Estimates, from a fitted model

# ML-estimated bandgap [electron volts]; ML-estimated total thermal conductivity [W/(m K)]; ML-estimated ΔH_f [eV per atom]; ML-estimated modulus of compression [GPa]; ML-estimated linear thermal expansion coefficient [10⁻⁶/K]
Cs0.21Rb0.79SnBr3 (#62): 2.50 0.340 -1.33 14.7 33.1
Ba3Sb5NO14: 3.07 1.77 -2.03 78 11.3
AlTe2NCl4 (#62): 2.62 1.08 -0.82 12.9 28.2
Li0.7Ag0.3AlSe2: 3.29 1.14 -1.12 45.3 10.4
Gd1.25Lu0.75Sn2O7: 4.79 2.02 -2.87 191 8.0
Sr4Ta1.92Ru0.08O9: 2.95 2.23 -3.24 104 10.3
Cd3(OCl)2: 3.27 2.33 -1.37 69 15.4
K2NaAlN0.25As1.75: 1.39 0.97 -0.65 27.2 25.2
MgLa2Te4 (Pnma): 1.43 1.03 -1.55 43.0 13.1
MoW0.25Sn0.75S4 (#187): 1.49 9.0 -0.69 43.2 9.6
BaSe0.5Te0.5: 3.26 3.56 -2.18 36.1 14.1
InAs0.66Sb0.34: 0.14 8.2 -0.23 55 4.6
ZnSbSe: 1.15 3.09 -0.44 39.2 11.3
Ca2O6TaYb: 3.83 3.01 -3.53 149 8.5
KBaB4.8Al0.2O9: 4.53 2.64 -2.81 40.5 17.5
Li4SnS4: 3.16 2.75 -1.22 31.7 18.2
MnCo2S2.4O1.6: 0.67 4.66 -1.00 106 10.8
Cs0.95Rb0.05NiBr3: 2.59 0.69 -1.29 18.4 31.2
PbAgAs3S6: 1.72 0.62 -0.23 28.0 16.8
CuGa0.14Cr0.86O2: 3.07 3.85 -1.71 159 6.6
LaCu2PO6: 2.69 2.32 -2.31 90 9.6
Mg0.95Mn0.05P4: 1.21 4.33 -0.38 60 8.4
Al0.79In0.21P: 2.41 17.7 -0.68 83 3.9
Al0.56Ga0.44P: 2.39 29.9 -0.67 88 4.2
Al0.1Ga0.9N: 3.55 32.0 -0.81 200 4.2
Sr3HgBi6Se13: 0.65 0.54 -0.78 42.8 17.4
KAuBr3.96I0.04: 1.94 0.458 -0.83 12.7 38.1
Lu0.49Nd0.51VO4 (#141): 3.60 6.7 -3.15 126 4.5
Tl2SiTe3: 0.85 0.428 -0.27 19.5 20.9
BaLaSbO: 1.07 1.67 -2.30 53 14.1
Cr2GeO4: 2.33 3.61 -2.06 133 8.4
Ba4WN3.96I0.04Cl2: 2.78 1.37 -1.57 44.7 16.3